Estimates for ideal, clean interfaces

Fm-3m La(111) on Im-3m Fe(110) | ML-estimated r2SCAN+rVV10 | work of separation per unit area: 3.15 J/m^2
Ti₃AlC(100)/RbDyS₂(0001) interface | ML-estimated r2SCAN+rVV10 (remark: this method failed a lab check: work of separation) | work of separation per unit area: 0.28 J/m^2
Cmcm YGe(010) on F-43m InAs(110) | ML-estimated r2SCAN+rVV10 (remark: this method failed a lab check: work of separation) | work of separation per unit area: 1.39 J/m^2
NdTe(100)/Ni₃Si(100) interface | ML-estimated r2SCAN+rVV10 | work of separation per unit area: 2.57 J/m^2
Pd₅B₂(201)/Os(101̄1) interface | ML-estimated r2SCAN+rVV10 | work of separation per unit area: 4.36 J/m^2
R-3m Bi2Te3(0001) on I4/mmm Dy2O2Te(103) | ML-estimated r2SCAN+rVV10 | work of separation per unit area: 0.33 J/m^2
Pm-3n W(100) on Pm-3m LaPb3(100) | ML-estimated r2SCAN+rVV10 | work of separation per unit area: 3.09 J/m^2
SrCN₂(011̄2)/SnO₂(100) interface | ML-estimated r2SCAN+rVV10 | work of separation per unit area: 0.77 J/m^2
TiSb₂(101)/Ca₄As₂O(001) interface | ML-estimated r2SCAN+rVV10 (remark: this method failed a lab check: work of separation) | work of separation per unit area: 0.89 J/m^2
Im-3m Fe(111) on P-62m TaN(10-10) | ML-estimated r2SCAN+rVV10 | work of separation per unit area: 3.92 J/m^2
Co₂AlSi₂(011̄1)/VFeSb(100) interface | ML-estimated r2SCAN+rVV10 (remark: this method failed a lab check: work of separation) | work of separation per unit area: 2.98 J/m^2
V(100)/Pt₂Si(101) interface | ML-estimated r2SCAN+rVV10 | work of separation per unit area: 3.88 J/m^2
YNi₂(110)/HfTe₃(001) interface | ML-estimated r2SCAN+rVV10 | work of separation per unit area: 2.07 J/m^2
Pt₂B(0001)/Co₂MnGe(111) interface | ML-estimated r2SCAN+rVV10 | work of separation per unit area: 4.16 J/m^2
Ni(111) on top of MoC(101̄1) (tungsten carbide type) | ML-estimated r2SCAN+rVV10 (remark: this method has passed no lab check, and failed one on pairs that react) | interface separation energy: 4.06 J/m^2
Sr(111) on top of SrMoO₃(110) (cubic perovskite type) | ML-estimated r2SCAN+rVV10 (remark: this method has passed no lab check, and failed one on pairs that react) | interface separation energy: 1.55 J/m^2
P63/mmc Re(0001) on R-3m MoB2(10-11) | ML-estimated r2SCAN+rVV10 | work of separation per unit area: 5.22 J/m^2
P6222 NbGe2(0001) on Im-3m Ta(110) | ML-estimated r2SCAN+rVV10 | work of separation per unit area: 4.43 J/m^2
Cu₃Ge(001)/TaB₂(101̄1) interface | ML-estimated r2SCAN+rVV10 | work of separation per unit area: 2.59 J/m^2
hexagonal La(0001)/Pa(101) interface | ML-estimated r2SCAN+rVV10 | work of separation per unit area: 2.55 J/m^2
LaPd₃(110)/Ti₂Se(010) interface | ML-estimated r2SCAN+rVV10 | work of separation per unit area: 2.96 J/m^2
Mo₃Ge(100)/YbIn(100) interface | ML-estimated r2SCAN+rVV10 | work of separation per unit area: 2.94 J/m^2
NaYS₂(0001)/hexagonal CdS(0001)B interface | ML-estimated r2SCAN+rVV10 | work of separation per unit area: 0.99 J/m^2
AlB2-type YSi₂(101̄0)/ZnSb₂O₆(101) interface | ML-estimated r2SCAN+rVV10 (remark: this method failed a lab check: work of separation) | work of separation per unit area: 1.92 J/m^2